Surrogate-model predictions

Mobile interstitial Cl [-1] in WS2 (P63/mmc) (bulk 2H) was studied in ML-HSE06, where its activation energy for migration equals 1.01 eV. Within ML-estimated HSE06, a nearest-neighbor pair of a B atom occupying a Zn site and substitutional Ag on the Zn sublattice in wurtzite ZnO (P63mc) is found to have a binding energy (positive if they attract) (between neutral defects) of 2.18 eV. Within ML-estimated HSE06, the first-neighbour pair formed by Fe on the Al sublattice and the Mn-on-Al substitution in wurtzite AlN is found to have a binding energy (positive if they attract) (Fe_Al(0) + Mn_Al(-1) → Fe_Al–Mn_Al(-1)) of 0.29 eV. Y substituting for Zr next to an O_i interstitial in HfZrO4 (Pc) (an ordered alloy) was studied in ML-estimated HSE06 (remark: shallow levels aren't counted), where its transition level above valence band (+1/-1) equals 1.15 eV. The Na_Ga-Sn_Ga complex in beta-Ga2O3 (C2/m) was studied in ML-predicted HSE06, where its binding energy (positive if they attract) (Fermi level at mid-gap) equals 0.87 eV. Within ML-predicted HSE06, the As_Se-Zn_i pair in zinc-blende ZnSe (remark: shallow levels aren't counted) is found to have an energy of the +1/-1 transition below the conduction band bottom of 0.01 eV. Within estimated HSE06, substitutional B on the Hf site and substitutional Nb on the Hf site side by side in monoclinic HfO2 (P21/c) is found to have a charge-neutral pair binding energy of 3.34 eV. Within ML-estimated HSE06, F on S's site next to Ga on Mo's site in bulk 2H-MoS2 (remark: shallow levels aren't counted) is found to have a E(-1/-2) − E_VBM of 0.5 eV. A complex of magnesium replacing an indium atom and sodium at an indium site in bixbyite In2O3 was studied in estimated HSE06, where its binding energy (positive if they attract) (Mg_In(-1) + Na_In(-2) → Mg_In–Na_In(-3)) equals -0.78 eV. Within estimated HSE06, Ni at a site normally held by La immediately neighbouring the Sc_La substitutional defect in rhombohedral LaAlO3 is found to have a charge-conserving binding energy for Ni_La(+2) + Sc_La(+1) → Ni_La–Sc_La(+3) of 0.13 eV. Within ML-HSE06, Se(O) diffusing via V(O) with charge 0 in wurtzite BeO is found to have a rate-limiting migration barrier of 5.15 eV. Zn in interstitial configuration, q = 0 in tetragonal ZrO2 was studied in ML-predicted HSE06, where its long-range migration barrier equals 1.33 eV. Within ML-estimated HSE06, a complex of N substituting for Ge and O substituting for Ge in zinc-blende SiGe (an ordered alloy) is found to have a charge-neutral pair binding energy of 1.09 eV. Within surrogate HSE06, the nearest-neighbour configuration of the Hf_Si substitutional defect and Ag occupying one Zr site in ZrSiO4 (I41/amd) is found to have a neutral-state association energy of 0.46 eV. Within ML-predicted HSE06, Sr migration by the interstitial mechanism in Al2O3 (C2/m) (θ-phase, charge +2) is found to have a diffusion barrier of 1.04 eV. Within estimated HSE06, the 1NN complex of Y at a site normally held by Ga with the Nb-on-Zn substitution in InGaZnO4 (P2/m) (an ordered alloy) is found to have a binding energy with the Fermi level at the valence band's top of 0.11 eV.